Approximate values from a learned model for materials that may not exist:

With ML-r²SCAN+rVV10 shifted to the HSE06 gap, we obtain for Ba2Ca2Br6O (space group P63mc) a photon energy hν at the 1 per micron onset of direct absorption of 5.86 eV.
With ML-r²SCAN with spin–orbit coupling, we obtain for SiH2S (space group Pnna) a spin splitting of the valence band of 0.00 meV.
With ML-r²SCAN, we obtain for rhombohedral BiAsTeSe2 (space group R3m, no. 160) (at 300 K) a wavenumber below which vibrational modes carry 90% of the heat current of 98 cm^-1.
Calculations on monoclinic NaLiBe2F6 (space group C2/c, no. 15) with ML-r²SCAN yield an energy offset of the second conduction band from the first of 2.33 eV.
Calculations on triclinic C16H16NO2Ru (space group P-1, no. 2) with ML-r²SCAN yield a dE_g/dP of -9 meV/GPa.
Calculations on tetragonal Mn4Ir3In (space group P4/mmm, no. 123) with ML-r²SCAN yield a DOS at the Fermi level of 0.455 per eV per atom.
With ML-r²SCAN, we obtain for tetragonal Ni9InMn2 (space group P4/mmm, no. 123) a logarithmic volume derivative of the magnetic moment of 0.73.
Calculations on the Co2MnSn(111) [Fm-3m]/Nb(111) [Im-3m] interface with ML-r²SCAN+rVV10 yield a shortest interatomic distance across the interface of 2.44 angstrom.